Within ML-r²SCAN, MgZnSb2O7 in P2_1/c, monoclinic is found to have an elastic constant (C11) of 270 GPa.
ZrHfAs2 in Pbcn was studied in ML-r²SCAN, where its reflectance (550 nm) equals 44.3 %.